Surrogate-model predictions

compound	space group	case	method	result
HfO2	P21/c	Au migration by the interstitial mechanism, monoclinic, charge +2	estimated HSE06	migration barrier 3.22 eV
4H-CSi	P6_3mc	Si-site Be neighboring Si-site vanadium	ML-predicted HSE06	pair binding energy for Fermi energy at the conduction band edge (positive means attraction) -0.84 eV
sapphire (Al2O3)	-	Al-site Ca neighboring O-site Si	estimated HSE06	pair binding energy for neutral pair from neutral constituents (positive means attraction) 3.35 eV